Estimated by a model fitted to DFT

| Compound | Symmetry | Case | Method | Result |
|---|---|---|---|---|
| alpha-quartz GeO2 | P3121 | S on O's site next to interstitial H | ML-hybrid DFT (HSE06) | pairing energy (positive if bound) for S_O•• + Hᵢ• -> (S_O-Hᵢ)••• -1.04 eV |
| monoclinic HfO2 | P21/c | Be on Hf's site next to N on O's site | ML-hybrid DFT (HSE06) | pairing energy (positive if bound) for neutral defects 3.31 eV |
| 4H-silicon carbide | - | Li_C-Crᵢ associate | ML-hybrid DFT (HSE06) | pairing energy (positive if bound) for Li_C• + Crᵢ• -> (Li_C-Crᵢ)•• 2.08 eV |
| sphalerite-type cadmium telluride | - | Sb_Cd-Nᵢ associate | surrogate hybrid DFT (HSE06) | pairing energy (positive if bound) for neutral defects 1.55 eV |
| c-silicon | - | Bi_Si-Mnᵢ associate | estimated hybrid DFT (HSE06) | pairing energy (positive if bound) for Bi_Si• + Mnᵢ• -> (Bi_Si-Mnᵢ)•• -0.16 eV |
| hexagonal gallium(III) nitride | - | Hf_Ga-Mn_Ga associate | ML-estimated hybrid DFT (HSE06) | pairing energy (positive if bound) for p-type limit, EF = Ev -0.67 eV |
| wurtzite aluminum nitride | - | Fe_Al-Mo_Al associate | ML-predicted hybrid DFT (HSE06) | pairing energy (positive if bound) for n-type limit, EF = Ec 0.03 eV |
| zinc-blende Si₀.₅Ge₀.₅ | F4̄3m, #216 | B_Ge-Zn_Si associate, ordered alloy structure | ML-predicted hybrid DFT (HSE06) | pairing energy (positive if bound) for B_Ge′ + Zn_Si′′ -> (B_Ge-Zn_Si)′′′ -0.74 eV |
| alpha-quartz silicon dioxide | P3₂21, #154 | Be_Si-Te_O associate | ML-hybrid DFT (HSE06) | pairing energy (positive if bound) for Be_Si• + Te_O•• -> (Be_Si-Te_O)••• 6.64 eV |
| monoclinic ordered Hf₀.₅Zr₀.₅O₂ | Pc, #7 | B_Hf-Zn_Hf associate, ordered alloy structure | ML-estimated hybrid DFT (HSE06) | pairing energy (positive if bound) for B_Hf• + Zn_Hf× -> (B_Hf-Zn_Hf)• 1.57 eV |
| monoclinic IGZO (InGaZnO₄) | P2/m, #10 | Ca_Zn-Ge_Zn associate, ordered alloy structure | surrogate hybrid DFT (HSE06) | pairing energy (positive if bound) for neutral defects 0.09 eV |
| zinc-blende ZnSe | F4̄3m, #216 | C_Se-La_Zn associate | ML-hybrid DFT (HSE06) | pairing energy (positive if bound) for neutral defects 2.82 eV |
| 2H-WS2 | P63/mmc | Ga on S's site next to Mo on W's site | ML-estimated hybrid DFT (HSE06) | pairing energy (positive if bound) for Ga_S× + Mo_W× -> (Ga_S-Mo_W)× 0.18 eV |
| bixbyite In2O3 | Ia-3 | As on In's site next to interstitial F | ML-hybrid DFT (HSE06) | pairing energy (positive if bound) for As_In•• + Fᵢ′ -> (As_In-Fᵢ)• 1.03 eV |
| sinoite (disilicon dinitride oxide) | - | Va_Si-Beᵢ associate | surrogate hybrid DFT (HSE06) | pairing energy (positive if bound) for Va_Si′′′ + Beᵢ× -> (Va_Si-Beᵢ)′′′ 4.14 eV |
| beta-gallium(III) oxide | - | Al_Ga-Sr_Ga associate | ML-estimated hybrid DFT (HSE06) | pairing energy (positive if bound) for neutral defects 0.13 eV |
| zinc-blende gallium(III) arsenide | F4̄3m, #216 | Ba_Ga-Hᵢ associate | ML-hybrid DFT (HSE06) | pairing energy (positive if bound) for Ba_Ga× + Hᵢ• -> (Ba_Ga-Hᵢ)• 0.66 eV |
| MgO | Fm-3m | Ga on O's site next to Zn on Mg's site | ML-estimated hybrid DFT (HSE06) | pairing energy (positive if bound) for EF = Ev + Eg/2 1.04 eV |
| hexagonal lanthana | - | Ge_La-Feᵢ associate | ML-predicted hybrid DFT (HSE06) | pairing energy (positive if bound) for EF = Ev + Eg/2 0.62 eV |
| C | Fd-3m | Mn on C's site next to interstitial Ni | estimated hybrid DFT (HSE06) | pairing energy (positive if bound) for Mn_C× + Niᵢ× -> (Mn_C-Niᵢ)× 2.08 eV |
| theta-aluminum oxide | - | N_O-Naᵢ associate | ML-estimated hybrid DFT (HSE06) | pairing energy (positive if bound) for N_O• + Naᵢ• -> (N_O-Naᵢ)•• -0.53 eV |
| beta-silicon nitride | - | Ca_Si-Li_Si associate | ML-predicted hybrid DFT (HSE06) | pairing energy (positive if bound) for Ca_Si′ + Li_Si′ -> (Ca_Si-Li_Si)′′ 1.2 eV |
| tetragonal hafnium orthosilicate (HfSiO₄) | I4₁/amd, #141 | Cd_Hf-In_Si associate | ML-hybrid DFT (HSE06) | pairing energy (positive if bound) for Cd_Hf′ + In_Si′ -> (Cd_Hf-In_Si)′′ 0.1 eV |
| m-zirconium dioxide | - | Ta_Zr-Mnᵢ associate | ML-estimated hybrid DFT (HSE06) | pairing energy (positive if bound) for Ta_Zr• + Mnᵢ• -> (Ta_Zr-Mnᵢ)•• 0 eV |